Surrogate-model predictions

[ML-r2SCAN+rVV10] NbIr3(111) [Pm-3m] on top of Ta5Si3(101) [I4/mcm]: work of interfacial separation = 5.13 J/m^2
[ML-r2SCAN+rVV10] MoGe2(100) [Pnma] on top of LaS(100) [Fm-3m]: work of interfacial separation = 1.9 J/m^2
[ML-r2SCAN+rVV10] VN(100) [Fm-3m] on top of NdB6(111) [Pm-3m]: work of interfacial separation = 1.42 J/m^2
[ML-r2SCAN+rVV10] ZrIr3(100) [Pm-3m] on top of HfRu(111) [Pm-3m]: work of interfacial separation = 5 J/m^2
[ML-r2SCAN+rVV10] Cu2GeSe3(010) [Cc] on top of GaN(110) [F-43m]: work of interfacial separation = 1.03 J/m^2
[ML-r2SCAN+rVV10] Ir4Si5(001) [P21/m] on top of Co(110) [Fm-3m]: work of interfacial separation = 4.54 J/m^2
[ML-r2SCAN+rVV10] I4/mmm In(101) on Cmcm FeAl6(100): work of interfacial separation = 1.29 J/m^2
[ML-r2SCAN+rVV10] Ta5B6(010) [Cmmm] on top of Ca3SiO(001) [Pnma] (remark: this method failed a lab check: work of separation): work of interfacial separation = 1.76 J/m^2
[ML-r2SCAN+rVV10] Ni3Sn4(20-1) [C2/m] on top of ScTe(10-10) [P63/mmc]: work of interfacial separation = 1.14 J/m^2
[ML-r2SCAN+rVV10] ScGe2(021) [Cmcm] on top of ZnS(110) [F-43m] (remark: this method failed a lab check: work of separation): work of interfacial separation = 0.89 J/m^2
[ML-r2SCAN+rVV10] C2 Ni5Ge3(100) on F-43m CdTe(110) (remark: this method failed a lab check: work of separation): work of interfacial separation = 1.33 J/m^2
[ML-r2SCAN+rVV10] WSi2(001) [I4/mmm] on top of Ir3Si(001) [I4/mcm]: work of interfacial separation = 5.21 J/m^2
[ML-r2SCAN+rVV10] P42/mmc PtS(110) on Fdd2 Ba3P4(010): work of interfacial separation = 1.49 J/m^2
[ML-r2SCAN+rVV10] FePt(100) [P4/mmm] on top of Al(100) [Fm-3m]: work of interfacial separation = 4.3 J/m^2
[ML-r2SCAN+rVV10] V3B4(110) [Immm] on top of AgScO2(01-12) [R-3m] (remark: this method failed a lab check: work of separation): work of interfacial separation = 2.04 J/m^2
[ML-r2SCAN+rVV10] FeAl6(001) [Cmcm] on top of NbSi2(10-10) [P6222]: work of interfacial separation = 3.16 J/m^2
[ML-r2SCAN+rVV10] Pt(001) on HfN(001) (remark: this method has passed no lab check, and failed one on pairs that react): work of separation (WoS) = 4.62 J/m^2
[ML-r2SCAN+rVV10] Hf2Si(211) [I4/mcm] on top of Bi2S3(100) [Pnma] (remark: this method failed a lab check: work of separation): work of interfacial separation = 2.3 J/m^2
[ML-r2SCAN+rVV10] Mo5Si3(100) [I4/mcm] on top of Nd2O2S(0001) [P-3m1] (remark: this method failed a lab check: work of separation): work of interfacial separation = 1.46 J/m^2
[ML-r2SCAN+rVV10] ScB2(11-20) [P6/mmm] on top of TiGa3(112) [I4/mmm]: work of interfacial separation = 3.32 J/m^2
[ML-r2SCAN+rVV10] PtO2(010) [Pnnm] on top of MgF2(110) [P42/mnm]: work of interfacial separation = 0.38 J/m^2
[ML-r2SCAN+rVV10] CoAl2O4(100) [Fd-3m] on top of Cu2CdSnS4(001) [I-42m]: work of interfacial separation = 1.02 J/m^2
[ML-r2SCAN+rVV10] Mo(100) [Im-3m] on top of AlInP2(100) [P-4m2] [zincblende (110)] (remark: this method failed a lab check: work of separation): work of interfacial separation = 3.61 J/m^2
[ML-r2SCAN+rVV10] FeNi3(110) [Pm-3m] on top of RbYS2(10-14) [R-3m] (remark: this method failed a lab check: work of separation): work of interfacial separation = 1.11 J/m^2